Surrogate-model predictions

compound & functional & work per unit area to separate the interface into two free surfaces [J m⁻²] \\
\hline
P6$_3$/mmc ruthenium(10-11)/Pm-3m SrHg(110) & surrogate r²SCAN+rVV10 & 2.6 \\